Within ML-r2SCAN meta-GGA, ZrRhIn in P-62c is found to have a vibrational Helmholtz energy A$_{vib}$ at 600 K of -184 meV/atom. rhombohedral Sc$_2$Ni$_3$S$_2$ in R-3m was studied in ML-r2SCAN meta-GGA, where its vibrational Helmholtz energy A$_{vib}$ at 600 K equals -122 meV/atom. Within ML-r2SCAN+rVV10, In3AsTe3 in Cm is found to have a vibrational Helmholtz energy A$_{vib}$ at 600 K of -230 meV/atom. Within ML-r2SCAN meta-GGA, monoclinic RbKSi$_2$S$_5$ in P2$_1$/c is found to have a vibrational Helmholtz energy A$_{vib}$ at 600 K of -134 meV/atom. Within ML-r2SCAN meta-GGA, cubic Sn$_2$Sr$_6$NF in Fm-3m is found to have a vibrational Helmholtz energy A$_{vib}$ at 600 K of -200 meV/atom. Within ML-r2SCAN meta-GGA, tetragonal Fe$_2$YAgCl$_8$ in I422 is found to have a vibrational Helmholtz energy A$_{vib}$ at 600 K of -182 meV/atom. orthorhombic SnBa$_2$O$_4$ in Imma was studied in ML-r2SCAN meta-GGA, where its vibrational Helmholtz energy A$_{vib}$ at 600 K equals -105 meV/atom. Within ML-r2SCAN+rVV10, orthorhombic Al$_2$CaSe$_4$ in Cccm is found to have a vibrational Helmholtz energy A$_{vib}$ at 600 K of -150 meV/atom. rhombohedral ordered Mg$_2$Sn$_{0.5}$Ge$_{0.5}$ in R-3m was studied in ML-r2SCAN meta-GGA, where its vibrational Helmholtz energy A$_{vib}$ at 600 K equals -142 meV/atom. rhombohedral VTi$_3$Mg$_2$S$_8$ in R-3m was studied in ML-r2SCAN meta-GGA, where its vibrational Helmholtz energy A$_{vib}$ at 600 K equals -101 meV/atom. rhombohedral AuTa$_5$C$_4$ in R-3m was studied in ML-r2SCAN meta-GGA, where its vibrational Helmholtz energy A$_{vib}$ at 600 K equals -79 meV/atom. Within ML-r2SCAN+rVV10, monoclinic ZrMnSe$_4$ in P2/m is found to have a vibrational Helmholtz energy A$_{vib}$ at 600 K of -176 meV/atom.